Surrogate-model predictions

At the ML-r2SCAN+rVV10 level, a cubic NbRuSb(110)/orthorhombic Gd₃NbO₇(100) junction shows a work of separation of 1.65 J m⁻².
According to ML-r2SCAN+rVV10, an orthorhombic Ag₃Sn(100)/rhombohedral B₆As(0001) junction (remark: this method failed a lab check: work of separation) has a work of separation of 2.48 J m⁻².
At the ML-r2SCAN+rVV10 level, CuPd(110) on Al-ended AlB2(0001) (aluminium diboride structure) (remark: this method has passed no lab check, and failed one on pairs that react) shows a work of separation of 4.13 J m⁻².
At the ML-r2SCAN+rVV10 level, Fm-3m PbSe(100) on Fm-3m NaCl(100) shows a work of separation of 0.26 J m⁻².
According to ML-r2SCAN+rVV10, a tetragonal ZrS(001)/orthorhombic PtSi(011) junction has a work of separation of 1.09 J m⁻².
According to ML-r2SCAN+rVV10, a CsCl-type NdZn(111)/tetragonal AuI(001) junction (remark: this method failed a lab check: work of separation) has a work of separation of 1.78 J m⁻².
At the ML-r2SCAN+rVV10 level, a fcc Pt(110)/hexagonal V₂AlC(0001) junction shows a work of separation of 5.64 J m⁻².
According to ML-r2SCAN+rVV10, a tetragonal Sr₃Ti₂O₇(001)/cubic AgBr(110) junction has a work of separation of 0.82 J m⁻².